Values estimated by a neural network for possibly hypothetical materials:

Calculations on a-P-O-N (N/(N+O) = 0.71) with ML-DFT (r2SCAN) (remark: a learned potential made the glass) yield a static dielectric constant of 7.26.